# Surrogate-model predictions for possibly hypothetical materials (not calculations)

Calculations on Na$_{3}$AgGe$_{2}$O$_{6}$ [P$\bar{1}$] with ML-DFT (r2SCAN) yield an average linear thermal expansion coefficient at room temperature of 16.5 ppm/K.
With ML-r2SCAN+rVV10 with HSE06 band edges, we obtain for monolayer GeS on Ti2CCl2 (remark: this method failed a lab check) a Schottky barrier height for electrons of 1.59 eV.
With ML-r2SCAN+rVV10, we obtain for amorphous Ge22Sb13Se54Te11 (remark: a learned potential made the glass) an energy of formation of -0.16 eV atom⁻¹.
Calculations on the interface between Pt (111) and quartz-type SiO$_{2}$ (0001) with ML-r2SCAN+rVV10 with HSE06 band edges yield a Schottky barrier height for electrons of 3.51 eV.